Neural-network predictions for materials that may not exist.

Compound  Space group  Theory  Remark  top zone-centre optical mode [cm-1]
monoclinic Ga3BiAs4  Pm, #6  ML-r²SCAN  without LO-TO splitting  255
orthorhombic RbCu2VSeS3  Ama2, #40  ML-r²SCAN  without LO-TO splitting  464
K3In2RhO6  C2/m  ML-r²SCAN  without LO-TO splitting  535
BaSr3Sn4O12  Pm  ML-r²SCAN  without LO-TO splitting  746
tetragonal Ba2Mn2OSe2Cl2  I4/mmm, #139  ML-r²SCAN  without LO-TO splitting  371
triclinic Zn2AuSbO6  P-1, #2  ML-r²SCAN  without LO-TO splitting  728
hexagonal Ba3CaSb2O9  P6_3/m, #176  ML-r²SCAN  without LO-TO splitting  761
monoclinic Co2Ti2SnO8  C2/m, #12  ML-r²SCAN+U  without LO-TO splitting  731
orthorhombic Ba2Ni(SeS3)2Cl2  Pnnm, #58  ML-r²SCAN+U  without LO-TO splitting  437
triclinic Rb12La3TbF24  P1, #1  ML-r²SCAN  without LO-TO splitting  427
orthorhombic rubidium tetrafluorozincate  Cmmm, #65  ML-r²SCAN  without LO-TO splitting  421
In8Sn2O15  C2/c  ML-r²SCAN+U  without LO-TO splitting  633